Rough figures, taken from calculations and perturbed at random.

Estimated pairing energy for neutral pair from neutral constituents (positive = bound) for the Al–Ge complex (Al_Ga–Ge_Ga) in GaN (approximate HSE06): about 0.0 eV.
When the O–O complex (O_C–O_C) in cubic diamond (C) is treated with approximate HSE06, the pairing energy for O_C× + O_C• ⇌ (O_C–O_C)• (positive = bound) is about 5.03 eV.
Approximate r²SCAN predicts the pairing energy for S_O•• + Cu_i•• ⇌ (S_O–Cu_i)•••• (positive = bound) for the S–Cu complex (S_O–Cu_i) in monoclinic HfO2 (P2_1/c, monoclinic) (remark: a level of S_O–Cu_i may be missing) to be about -0.21 eV.
The value we adopt for the approximate r²SCAN+rVV10 with HSE06 band edges CBM of BAs relative to CdSe of cubic CdSe(110) covered by cubic BAs(110) is 1.3 eV.
Using approximate HSE06, we find that the pairing energy for Fermi level at the conduction band minimum (positive = bound) for the H–H complex (H_i–H_i) in monoclinic O2Zr is -0.12 eV.
In the approximate r²SCAN description of ruthenium containing dissolved arsenic at 550 kelvin, the ΔG_seg (bulk → GB) is -0.8 eV.
With approximate r²SCAN, the (+/0) defect level above the top of the valence band for the Sb–vacancy complex (Sb_Si–V_Si) in Si is about 0.35 eV.
Within approximate HSE06, the (2+/+) defect level below the bottom of the conduction band for the Mo–N complex (Mo_In–N_O) in bixbyite In2O3 (Ia-3, cubic) comes to 0.76 eV.
Approximate HSE06 + spin-orbit coupling CBM of AlAs0.75P0.25 relative to In0.5Ga0.5As0.5P0.5 for the In0.5Ga0.5As0.5P0.5/AlP0.25As0.75 interface, pseudomorphic on GaAs(001): 0.19 eV.
